A fitted model's guesses for real and hypothetical materials:

Formula & Space group & Theory & Ideal solar conversion efficiency of a 0.5 micron thick PV cell without phonon-assisted absorption [%] \\
\hline
LiTlHVO3 & P1 & ML-r2SCAN shifted to the HSE06 gap with spin–orbit coupling & 1 \\
Cs2SrZnSb2 & F-43m & ML-r2SCAN+rVV10 shifted to the HSE06 gap & 26 \\
PaTaV2O10 & Pm & ML-r2SCAN shifted to the HSE06 gap with spin–orbit coupling & 0 \\
RbCs2Br3 & P-3m1 & ML-r2SCAN+rVV10 shifted to the HSE06 gap & 0 \\
Gd7O5(SeO3)4Cl3 & P-1 & ML-r2SCAN shifted to the HSE06 gap & 0 \\
LaMnCrO6 & R3m & ML-r2SCAN+U shifted to the HSE06 gap & 16 \\
MgZn2BeTe4 & I-42m & ML-r2SCAN+rVV10 shifted to the HSE06 gap & 6 \\
HoOAt & P4/nmm & ML-r2SCAN+rVV10 shifted to the HSE06 gap & 0 \\
NiAs2V3(PO4)6 & P-1 & ML-r2SCAN+U shifted to the HSE06 gap & 17 \\
C11Ga13FO4 & C2 & ML-r2SCAN+rVV10 shifted to the HSE06 gap & 17 \\
BaCaPCl & R3m & ML-r2SCAN+rVV10 shifted to the HSE06 gap & 19 \\
ZnVMoO4 & C2/c & ML-r2SCAN+U shifted to the HSE06 gap & 11 \\
CsYI4 & C2/c & ML-r2SCAN+rVV10 shifted to the HSE06 gap & 0 \\
FrKGeTe3 & C2/m & ML-r2SCAN+rVV10 shifted to the HSE06 gap & 23 \\
V4Co5Bi5 & I-4 & ML-r2SCAN shifted to the HSE06 gap & 21 \\
Mg2Sr2CaHf5O15 & Pm & ML-r2SCAN shifted to the HSE06 gap & 0 \\
K2NpO2Cl4 & C2/m & ML-r2SCAN+rVV10 shifted to the HSE06 gap & 0 \\
CaLaBiO4 & Imma & ML-r2SCAN shifted to the HSE06 gap & 1 \\
TlLuSe2 & R-3m & ML-r2SCAN+rVV10 shifted to the HSE06 gap & 3 \\
B16H20As2OS & P-1 & ML-r2SCAN+rVV10 shifted to the HSE06 gap & 0 \\
Na2O2 (sodium peroxide) & P-62m & ML-r2SCAN shifted to the HSE06 gap & 0 \\
KNa2PbF8 & P2/m & ML-r2SCAN shifted to the HSE06 gap & 0 \\
Rh2TeO6 & P-31m & ML-r2SCAN+rVV10 shifted to the HSE06 gap & 17 \\
C11H11CdClO5 & P-1 & ML-r2SCAN+rVV10 shifted to the HSE06 gap & 0 \\
BeV2O6 & P-1 & ML-r2SCAN+U shifted to the HSE06 gap & 0 \\
C9H21O4Y & P63 & ML-r2SCAN+rVV10 shifted to the HSE06 gap & 0 \\
Os3O3N2 & Cmcm & ML-r2SCAN shifted to the HSE06 gap & 20 \\
MgHfWO6 & P1 & ML-r2SCAN shifted to the HSE06 gap & 0 \\
B5H2N4 & Aea2 & ML-r2SCAN+rVV10 shifted to the HSE06 gap & 1 \\
ScZrWO5F & Ima2 & ML-r2SCAN shifted to the HSE06 gap & 17 \\
Ni2ZrF8 & I222 & ML-r2SCAN shifted to the HSE06 gap & 0 \\
LiSnTiO4 & C2/c & ML-r2SCAN+U shifted to the HSE06 gap & 10 \\